Estimated by a model fitted to DFT

Q: What does ML-estimated HSE06 give for Sc on In's site next to interstitial O in InGaZnO4 [P2/m] (an ordered alloy) (remark: shallow levels aren't counted)?
A: The (0/+) donor level above the valence band is 0.77 eV.

Q: What does ML-predicted HSE06 give for the lanthanum-hafnium pair (La_Al–Hf_Al) in wurtzite AlN (remark: shallow levels aren't counted)?
A: The (0/+) donor level above the valence band is 4.68 eV.